1. La2Cu6Au (P-3m1): ML-r²SCAN Drude plasma energy ħΩ_p 4.08 eV